Machine-learning estimates, not calculations

| Compound | Method | Remark | Work of separation [J/m^2] |
|---|---|---|---|
| BaF2(111)–Au(111) interface | surrogate r2SCAN+rVV10 | this method failed a lab check: a work of adhesion's change between two substrates | 0.46 |
| Te2O5(10-1) [P2_1]/K2Se(111) [Fm-3m] stack | surrogate r2SCAN+rVV10 | - | 0.67 |
| InSb(111)A [F-43m]/GaS(0001) [P6_3/mmc] stack | surrogate r2SCAN+rVV10 | - | 0.25 |
| TaO2(100) [P4_2/mnm]/SiO2(101) [P4_12_12] stack | surrogate r2SCAN+rVV10 | this method failed a lab check: work of separation | 2.76 |
| Fm-3m TiC(100) on I4/m Ta4N5(001) | surrogate r2SCAN+rVV10 | - | 4.42 |
| In(110) [I4/mmm]/P2O5(100) [Pnma] stack | surrogate r2SCAN+rVV10 | this method failed a lab check: work of separation | 0.27 |
| Ag2F(01-11) [P-3m1]/NbSe2(0001) [P6_3/mmc] stack | surrogate r2SCAN+rVV10 | - | 0.78 |
| TiSe(10-10) [P6_3/mmc]/BaTiO3(110) [P4mm] stack | surrogate r2SCAN+rVV10 | this method failed a lab check: work of separation | 1.31 |
| Mg(0001) [P6_3/mmc]/SiS2(100) [Ibam] stack | surrogate r2SCAN+rVV10 | this method failed a lab check: work of separation | 0.17 |
| TiSi2(001) [Cmcm]/Cr3C2(100) [Pnma] stack | surrogate r2SCAN+rVV10 | - | 4.21 |
| Y2BiO2(101) [I4/mmm]/LiCl(100) [Fm-3m] stack | surrogate r2SCAN+rVV10 | this method failed a lab check: work of separation | 0.73 |
| Y4C5(110) [Pbam]/PdGe(111) [Pnma] stack | surrogate r2SCAN+rVV10 | - | 2.15 |
| LaNi2(111) [Fd-3m]/ZrGe2(021) [Cmcm] stack | surrogate r2SCAN+rVV10 | - | 2.54 |
| Sr2Ru3O10(10-1) [C2/m]/WC(10-10) [P-6m2] stack | surrogate r2SCAN+rVV10 | - | 2.34 |
| HfO2(110) [Pca2_1]/FeAs2(010) [Pnnm] stack | surrogate r2SCAN+rVV10 | - | 0.87 |
| BaZnF4(010) [Cmc2_1]/Rb2TeCl6(110) [Fm-3m] stack | surrogate r2SCAN+rVV10 | - | 0.18 |
| Y2MoO6(010) [C2/c]/Ga2O3(01-12) [R-3c] stack | surrogate r2SCAN+rVV10 | - | 2.05 |
| Bi2Ir2O7(100) [Fd-3m]/ScS(100) [Fm-3m] stack | surrogate r2SCAN+rVV10 | - | 2.25 |
| CdF2(110) [Fm-3m]/AlP(110) [F-43m] stack | surrogate r2SCAN+rVV10 | - | 2.07 |
| RhSi(111) [P2_13]/BaTiSi3O9(0001) [P-6c2] stack | surrogate r2SCAN+rVV10 | this method failed a lab check: work of separation | 1.68 |
| Rh2P(111) [Fm-3m]/Th3N4(0001) [R-3m] stack | surrogate r2SCAN+rVV10 | this method failed a lab check: work of separation | 2.19 |
| Fm-3m LaTe(100) on Pm-3m TmTl(100) | surrogate r2SCAN+rVV10 | - | 1.41 |
| ZrB12(100) [Fm-3m]/NbRh3(100) [Pm-3m] stack | surrogate r2SCAN+rVV10 | - | 5.17 |
| ScPO4(110) [I4_1/amd]/Sr3SiO5(110) [P4/ncc] stack | surrogate r2SCAN+rVV10 | - | 1.22 |
| R-3c LaCuO3(01-12) on I-42d ZnSnP2(100) | surrogate r2SCAN+rVV10 | this method failed a lab check: work of separation | 3.69 |
| MoO2(001) [P4_2/mnm]/AlGaN2(010) [Pmc2_1] [wurtzite (10-10)] stack | surrogate r2SCAN+rVV10 | this method failed a lab check: work of separation | 2.29 |
| Hf2Si(001) [I4/mcm]/ThSe(100) [Fm-3m] stack | surrogate r2SCAN+rVV10 | - | 2.16 |
| Li(100) [Im-3m]/ZrGe2(010) [Cmcm] stack | surrogate r2SCAN+rVV10 | - | 2.4 |
| Pbcn Mo2C(101) on P63mc BeO(10-10) | surrogate r2SCAN+rVV10 | this method failed a lab check: work of separation | 1.12 |
| LaSe(100) [Fm-3m]/YSi2(001) [I4_1/amd] stack | surrogate r2SCAN+rVV10 | - | 1.53 |
| Ir(001) on Al-ended V2AlC(0001) (211 MAX structure) | surrogate r2SCAN+rVV10 | this method has passed no lab check, and failed one on pairs that react | 5.46 |
| SmRh(110) [Pm-3m]/LiNbO2(0001) [P6_3/mmc] stack | surrogate r2SCAN+rVV10 | this method failed a lab check: work of separation | 1.53 |